# Surrogate-model predictions for known or invented materials

Pm-3m SrTiO3(110) on I41/amd HfSiO4(100)
functional: ML-r²SCAN+rVV10 with HSE06 band edges
valence offset (film less substrate): 0.8 eV

Cmc21 SrBi2Ta2O9(100) on P-4m2 Si3Ge(110) [diamond structure (100)]
functional: ML-r²SCAN+rVV10 with HSE06 band edges
valence offset (film less substrate): -2.8 eV

R-3 CrCl3(0001) on Ibam Ba2ZnSb2(010), fit 2
functional: ML-r²SCAN+rVV10 with HSE06 band edges
valence offset (film less substrate): -3.0 eV

F-43m TiNiSn(110) on Fm-3m CaS(100)
functional: ML-r²SCAN+rVV10 with HSE06 band edges
valence offset (film less substrate): 2.2 eV